Machine-learning estimates, not calculations

Calculations on Ag on Al's site next to Ti on Al's site in wurtzite AlN with ML-estimated HSE06 yield a binding energy (positive if they attract) (Ag_Al(0) + Ti_Al(+1) → Ag_Al–Ti_Al(+1)) of 0.3 eV.
Calculations on the nearest-neighbour pair of K occupying one Ge site and F occupying one O site in rutile GeO2 (P42/mnm) with ML-estimated HSE06 (remark: shallow levels aren't counted) yield a +1/0 charge-state transition energy above the VBM of 0.63 eV.
Calculations on the Te_O substitutional defect immediately neighbouring the H_i defect in wurtzite ZnO (P63mc) with surrogate HSE06 yield a binding energy of the complex formed via Te_O(+1) + H_i(+1) → Te_O–H_i(+2) of -0.23 eV.
With surrogate HSE06, we obtain for N hopping via vacancies in ZnS (F-43m) (zinc-blende, on S's site, paired with a vacancy of S, charge -1) a rate-limiting migration barrier of 2.74 eV.
Calculations on Li substituting for Ga and Fe substituting for Ga on neighbouring sites in ZB GaAs with ML-estimated HSE06 yield a binding energy of the neutral pair of 0.3 eV.
With ML-predicted HSE06, we obtain for the nearest-neighbour pair of Fe on the C sublattice and one C atom in an interstitial position in diamond a pair binding energy (Fe_C(-1) + C_i(-1) → Fe_C–C_i(-2)) of 3.63 eV.
Calculations on P at a site normally held by O directly beside the W-on-Ti substitution in anatase TiO2 with ML-HSE06 (remark: shallow levels aren't counted) yield a ε(+7/+1) − E_V of 2.37 eV.
Calculations on the Cl_C substitutional defect immediately neighbouring an empty Si lattice site in 3C-SiC with estimated HSE06 (remark: shallow levels aren't counted) yield a +2/+1 charge-state transition energy above the VBM of 0.9 eV.
Calculations on the Mg_Ga-Ga_i complex in β-Ga2O3 (C2/m) with estimated HSE06 yield a reaction energy gain for Mg_Ga(-1) + Ga_i(+3) → Mg_Ga–Ga_i(+2) of 2 eV.
With ML-predicted HSE06, we obtain for a complex of C on the P site and a Si atom occupying a P site in ZB InP (remark: shallow levels aren't counted) a transition level for +2/-2 relative to the VBM of 0.42 eV.
Calculations on indium replacing a hafnium atom paired with a Sr_Hf substitution in HfO2 (Pca21) with surrogate HSE06 (remark: shallow levels aren't counted) yield a thermodynamic charge transition level (-1/-3) from the valence band of 1.54 eV.
Calculations on the Al_Hf-Ga_Hf complex in hafnon, HfSiO4 with ML-predicted HSE06 (remark: shallow levels aren't counted) yield a thermodynamic charge transition level (-1/-2) from the valence band of 1.33 eV.
With estimated HSE06, we obtain for Ge in place of one Si atom next to substitutional P on the N sublattice in β-Si3N4 (P63/m) a E_B (neutral) of 0.3 eV.
With estimated HSE06, we obtain for interstitial Ga next to interstitial O in wurtzite GaN (P63mc) a binding energy (positive if they attract) (Ga_i(+1) + O_i(-2) → Ga_i–O_i(-1)) of 1.94 eV.
With ML-HSE06, we obtain for the Cl interstitial paired with a single H interstitial at nearest-neighbour distance in c-BN (remark: shallow levels aren't counted) a thermodynamic +1/0 level above the valence band of 2.63 eV.
Calculations on a nearest-neighbor pair of a Li atom at an interstitial site and C at an O site in litharge-type SnO with surrogate HSE06 yield a binding energy for E_F pinned at the valence band's top of -0.32 eV.